Machine-learning estimates, not calculations

We ran ML-estimated HSE06 on N on O's site next to Sr on Si's site in alpha-quartz SiO2 (space group P3221) (remark: shallow levels aren't counted) and found that its (−1/−2) charge transition level above the VBM is 4.93 eV.

We ran ML-r2SCAN on Mo migration by the vacancy mechanism in C (space group Fd-3m) (diamond-cubic, on C's site, paired with a vacancy of C, charge +1) and found that its migration barrier is 7.71 eV.